1. Ga3LuB2 (space group P6/mmm, hexagonal): ML-r2SCAN reflectance (550 nm) 58.1 %
2. Tl2Cu4TeSe (space group Cmcm): ML-r2SCAN reflectance (550 nm) 44.3 %
3. Zn4Pt3MgCa2 (space group P-4m2, tetragonal): ML-r2SCAN reflectance (550 nm) 64.8 %
4. HfNbCr2Pt2 (space group P-3m1): ML-r2SCAN reflectance (550 nm) 56.8 %
5. Ca5Rh6In (space group Cmmm): ML-r2SCAN reflectance (550 nm) 53.4 %
6. Pd5Sn5Ti12Zr8S10 (space group Cmc2_1, orthorhombic): ML-r2SCAN reflectance (550 nm) 51.1 %
7. Lu3Ni7Si2 (space group P63/mmc): ML-r2SCAN reflectance (550 nm) 58.6 %
8. Bi5Y6 (space group Immm, orthorhombic): ML-r2SCAN reflectance (550 nm) 41.4 %